Rough figures, taken from calculations and perturbed at random.

Based on approximate r2SCAN (VASP, relaxed), the segregation energy from the bulk for the indium dopant replacing germanium at site 3 of atomic plane 2 (coordinated by 1 Ge and 3 Si) at the interface between Si₀.₅Ge₀.₅ and amorphous Ti₀.₃₃(Si,Ge)0.67, sample 3 is estimated at about 0.02 eV.
Modelling substitutional Hf on the Al site complexed with substitutional Zn on the Al site in w-AlN with approximate HSE06, one finds that the binding energy (positive if they attract) (between neutral defects) is about 4.43 eV.
The approximate r2SCAN value of the migration barrier (in all three dimensions) for interstitial Ti diffusion in garnet Y₃Al₅O₁₂ (q=+4) (remark: In r2SCAN a form with the displaced host atom further from the guest, or the host further rearranged, lies up to 0.2 eV below the lowest compact form) is 1.18 eV.
In approximate r2SCAN+rVV10 with HSE06 band edges, the electron barrier from the lower sheet into the upper associated with PtSeTe/Mo₀.₇₅W₀.₂₅Se₂ bilayer is about 0.3 eV.
When interstitial Hf diffusion in bulk 2H-WS₂ (q=0) (remark: In r2SCAN a form with the displaced host atom further from the guest, or the host further rearranged, lies up to 0.2 eV below the lowest compact form; If the spin changes on the way, to 2 unpaired electrons, the barrier in r2SCAN could be as low as 0.64 eV; If the spin changes on the way, to 2 unpaired electrons, the barrier in HSE06 could be as low as 0.69 eV) is treated with approximate HSE06, the migration barrier (within the (0 0 1) plane) is 0.87 eV.
